Estimated by a model fitted to DFT

a film of ZrB2(11-20) [P6/mmm] on Ag(111) [Fm-3m] was studied in ML-predicted r2SCAN+rVV10, where its work of separation equals 2.37 J/m².